## NaSn2I4Br(0 1 0) in P21/c, monoclinic
ML-r2SCAN results
valence band maximum below the vacuum level: 6.18 eV

## monolayer PbI2 on Sb(0001)
ML-r2SCAN+rVV10 results
work per unit area to rigidly separate the interface: 0.19 J m⁻²

## a-SiO2/(Ga,Rb)Ox/a-HfO2 (Ga:Rb = 50:50 in the interlayer)
ML-r2SCAN results
remark: a learned potential made the glass; this method failed a lab check; the HfO2 is largely crystalline
threshold voltage shift: -1.015 V

## Zn6TiO8 in Fm-3m, cubic, O-site F
ML-r2SCAN with HSE06 band edges results
remark: further charges may be stable
charge-state transition level (0/+) referenced to the VBM: 3.52 eV

## SrBiBO4 in Pna21, orthorhombic
ML-r2SCAN results
mean κ_lat at 300 K with no phonon–isotope scattering (r2SCAN phonon BTE): 2.03 W m-1 K-1

## film of crystalline NbTc on a-ZrO2, with 7 O/nm² at the interface
ML-r2SCAN results
remark: a learned potential made the glass; this method failed a lab check
gate electrode EWF: 4.15 eV

## Sr5P2O2 in Ima2, orthorhombic
ML-r2SCAN+rVV10 results
conduction-band effective mass: 0.32 m_0

## Li2PdRh4Si8O24 in P-1, triclinic
ML-r2SCAN results
shear modulus: 54 GPa

## LiB5O7(OH)2 in P21/c, (100) surface
ML-r2SCAN results
γ_surf: 0.28 J m⁻²

## In0.5Ga0.5P0.4375Sb0.5625/Cd0.5Mg0.5Se heterojunction on In0.3125Al0.6875As(110)
ML-HSE06+SOC results
remark: this method failed a lab check
conduction band discontinuity ΔEc (positive if higher in the second layer): -0.07 eV

## CuGaO2 in R-3m, rhombohedral, temperature: 300
ML-r2SCAN results
mean κ_lat at 300 K with no phonon–isotope scattering (r2SCAN phonon BTE): 31.2 W m-1 K-1

## Sn3Mo2O12 in C2/c, monoclinic
ML-r2SCAN+rVV10 results
formation energy per atom: -1.92 eV per atom

## amorphous In46N54
ML-r2SCAN results
remark: a learned potential made the glass
mass density (ρ): 6.99 g/cm³

## TiPt(1 0 2) in P4/mmm, tetragonal
ML-r2SCAN results
E_vac − EF: 4.16 eV

## Ag6MgSn2 in C2/c, monoclinic, neutral missing Mg atom, Mg-rich regime
ML-r2SCAN results
E_form: 1.10 eV

## KZnF3(110)/SiO2(100) (P41212) interface
ML-r2SCAN+rVV10 with HSE06 band edges results
valence band discontinuity ΔEv (positive if higher in the film): 0.59 eV

## amorphous scandium aluminum oxynitride (Al/(Sc+Al) = 0.42, N/(N+O) = 0.16)
ML-r2SCAN results
remark: a learned potential made the glass
E_form: -3.03 eV per atom

## La3SrAg4 in P4/mmm, tetragonal
ML-r2SCAN results
bulk elastic modulus: 47.5 GPa

## MgCdZn2S4 in I-42m, tetragonal
ML-r2SCAN+rVV10 results
estimated band gap Eg: 2.63 eV

## In5Cu3Ni4Pt10Rh8 in C2/m
ML-r2SCAN results
bulk resistivity at room temperature: 27.7 micro-ohm cm

## monolayer antimonene on Ag(110)
ML-r2SCAN+rVV10 with HSE06 band edges results
remark: this method failed a lab check
n-SBH: 0.60 eV

## ML GaTe contacted by Hf(0001)
ML-r2SCAN+rVV10 with HSE06 band edges results
remark: this method failed a lab check
n-SBH: 0.73 eV

## Ir in Fm-3m, cubic, La in dilute solid solution
ML-r2SCAN results
solution energy relative to the elemental solute: 1.77 eV

## MgSeO4 in Cmcm, orthorhombic, H interstitial
ML-HSE06 results
remark: further charges may be stable
charge-state transition level (0/+) referenced to the VBM: 3.56 eV